Predictions of a model fitted to DFT for materials that may not exist (not first-principles results):

Calculations on Ba9Al2Sb2Te9 (P3112) with ML-r2SCAN and r2SCAN+rVV10 yield a static dielectric constant of 11.9.
With ML-r2SCANh, we obtain for Pr2Mg12Ta6Nb6O45 (P1) a static dielectric constant of 28.5.
With ML-r2SCAN meta-GGA, we obtain for SrMg15C8 (F-43m) a static dielectric constant of 27.4.
Calculations on SrAgAlSe3 (P21/m) with ML-r2SCAN meta-GGA yield a static dielectric constant of 15.7.
With ML-r2SCAN and HSE06, we obtain for rubidium ditungstate (P-1) a static dielectric constant of 8.0.
Calculations on CaPr2HfCr8O27 (P-3) with ML-r2SCAN and HSE06 yield a static dielectric constant of 9.8.
With ML-r2SCAN and r2SCAN+rVV10, we obtain for manganese(II) telluride (F-43m) a static dielectric constant of 8.3.
With ML-HSEsol, we obtain for Na3Nb2Tl3Te8 (I-43m) a static dielectric constant of 14.2.
Calculations on Ba2TiNb2O6(LaO3)2 (Cmc21) with ML-r2SCANh yield a static dielectric constant of 48.0.
Calculations on palladium diphosphide (P21/c) with ML-r2SCAN meta-GGA yield a static dielectric constant of 22.5.
With ML-r2SCAN and r2SCAN+rVV10, we obtain for CuGa5S8 (P-4) a static dielectric constant of 9.1.
With ML-DFT (PBEsol), we obtain for Ba3CaNp2O9 (C2/m) a static dielectric constant of 24.9.
With ML-r2SCAN and r2SCAN+rVV10, we obtain for Fr2PdCl4 (P4/mmm) a static dielectric constant of 4.57.
Calculations on RbCuZnS2 (P1) with ML-r2SCAN meta-GGA yield a static dielectric constant of 8.2.
Calculations on C13H11ClN2O7 (P-1) with ML-HSE06 hybrid DFT yield a static dielectric constant of 4.45.
Calculations on Bi2GeS5 (Pnma) with ML-r2SCAN meta-GGA yield a static dielectric constant of 36.3.
Calculations on Y2GeRuO8 (C2) with ML-r2SCAN and HSE06 yield a static dielectric constant of 20.9.
With ML-r2SCANh, we obtain for Ca4AlH2N3 (F222) a static dielectric constant of 14.4.
Calculations on actinium trichloride (P63/m) with ML-r2SCAN and r2SCAN+rVV10 yield a static dielectric constant of 7.5.
Calculations on NpSb5O16 (P2) with ML-r2SCAN+U and HSE06 yield a static dielectric constant of 11.6.
With ML-r2SCAN and r2SCAN+rVV10, we obtain for LiSr2PaS5 (Cmc21) a static dielectric constant of 15.0.
Calculations on Ba3Ta2O8 (C2) with ML-r2SCAN+U and HSE06 yield a static dielectric constant of 14.4.
With ML-r2SCAN meta-GGA, we obtain for CuAlSi2P4 (I-4) a static dielectric constant of 11.4.
With ML-r2SCAN and r2SCAN+rVV10, we obtain for ZnInOF3 (Amm2) a static dielectric constant of 9.0.